TiCr2 on BP(110); ML-r2SCAN; interface energy: 0.78 J/m²
TaB/AlGaAs2 (001); ML-r2SCAN; interface energy: 2.06 J/m²
PtGe on In2AsP(001); ML-r2SCAN; interface energy: 0.63 J/m²
HfZn2/CdSe (0001); ML-r2SCAN; interface energy: -0.11 J/m²
LaPt2/CdS (000-1); ML-r2SCAN; interface energy: -0.54 J/m²
ScGa2/Ge (111); ML-r2SCAN; interface energy: 0.41 J/m²
Pt2Ga3/AlAs (001); ML-r2SCAN; interface energy: 0.78 J/m²
LaSi/Ga2AsSb (110); ML-r2SCAN; interface energy: -0.56 J/m²
TiB2 on ZnS(110); ML-r2SCAN; interface energy: 1.69 J/m²
ZrRu2/β-Ga2O3 (100); ML-r2SCAN; interface energy: -1.29 J/m²
PtAl2/Ga2AsSb (001); ML-r2SCAN; interface energy: 0.85 J/m²
FeB4/CdS (000-1); ML-r2SCAN; interface energy: 1.66 J/m²
Pt2Ga3/AlN (000-1); ML-r2SCAN; interface energy: 1.78 J/m²
PdSn3/4H-SiC (000-1); ML-r2SCAN; interface energy: 1.56 J/m²
Cu2Sb on Si(001); ML-r2SCAN; interface energy: 0.71 J/m²
LaSi/AlGaN2 (000-1); ML-r2SCAN; interface energy: 0.54 J/m²
MoB/GaN (10-10); ML-r2SCAN; interface energy: 2.42 J/m²
Sc3Si5/In2AsP (110); ML-r2SCAN; interface energy: 0.14 J/m²
MoAl5/O-terminated diamond (100); ML-r2SCAN; interface energy: -4.03 J/m²
Ni3Sb/BP (001); ML-r2SCAN; interface energy: 0.82 J/m²
CrGe/InGaP2 (110); ML-r2SCAN; interface energy: 1.28 J/m²
ZrRh3/GaAs (110); ML-r2SCAN; interface energy: 0.24 J/m²
HfGe2/CdSe (000-1); ML-r2SCAN; interface energy: -0.47 J/m²
HfH2/Si (110); ML-r2SCAN; interface energy: 0.99 J/m²